Estimates from a network trained on simulations for real and hypothetical materials (not first-principles results):

We ran ML-r2SCAN+rVV10 on hexagonal BN(0001) with an AlB2-type ThNi₂(101̄1) overlayer (remark: this method failed a lab check) and found that its ideal work of separation (W_sep) is 0.45 J m-2. We ran ML-HSE06 on monoclinic Ho₂HgO₄ (No. 12) and found that its high-frequency relative permittivity is 4.13. We ran ML-r²SCAN on Hf₃₈N₃₁W₁₈B₁₃ glass (2.261 g/cc) (remark: a learned potential made the glass) and found that its static dielectric constant ε_0 is 17.0. We ran an ML model of the study of a defect (r2SCAN, against HSE06's band edges) on a H interstitial defect (Hᵢ) in tetragonal SnGe₂Si (No. 122) (remark: further charges may be stable) and found that its energy of formation of the defect with the Fermi energy at the gap centre, in the growth limit that favours it is 1.88 eV. We ran ML-r²SCAN on the (0001) surface of ISb (P63mc) and found that its IP is 5.33 eV. We ran ML-r2SCAN+rVV10 on tetragonal Sc₄GaTe₃ (No. 139) and found that its E_form is -1.17 eV/atom. We ran ML-r2SCAN+U on monoclinic Cr₂Sb₂O₁₁ (No. 6) and found that its electron band mass is 4.2 m_e. When the (001) surface of BaZnBi2 (Cmcm) is calculated with ML-r2SCAN+rVV10, the work function Φ is 3.59 eV. When the (100) surface plane of monoclinic zinc gallium selenide (ZnGa₂Se₄) (No. 5) (from the bulk band edges) is calculated with ML-r2SCAN+rVV10, the IP is 6.56 eV. When Ni₇₁Ta₁₇N₁₂ glass (2.510 g/cc) is calculated with ML-r2SCAN+rVV10 (remark: a learned potential made the glass), the E_form is -0.04 eV/atom. When Te₃₈Si₃₅Se₂₇ glass is calculated with ML-r2SCAN+rVV10 (remark: a learned potential made the glass), the E_form is -0.14 eV/atom. When substitutional F on the O site (F(O)) in triclinic MgMoO₄·H₂O (No. 2) (in the growth regime where the defect forms most readily) is calculated with ML-r2SCAN with HSE06 band edges (remark: further charges may be stable), the E_form (E_F at midgap) is 0.83 eV. We ran ML-r2SCAN+rVV10 with HSE06 band edges on the ML SnS₂/Sn(100) interface (remark: this method failed a lab check) and found that its Φ_Bn is 0.20 eV. When In₂O₃-ZnO-SnO₂-Al₂O₃ glass (molar ratio 25.2:36.7:27.2:10.9) is calculated with ML-r2SCAN+rVV10 (remark: a learned potential made the glass), the elastic modulus (E) is 113 GPa. We ran ML-r2SCAN+rVV10 on triclinic LAMOX (La₂Mo₂O₉) (No. 2) and found that its E_form is -2.94 eV/atom. We ran ML-r2SCAN with HSE06 band edges on substitutional F on the S site (F(S)) in triclinic KAl₃Cu₃Te₃MoS₅ (No. 2) (in the growth regime where the defect forms most readily) (remark: further charges may be stable) and found that its E_form (E_F at midgap) is 1.68 eV.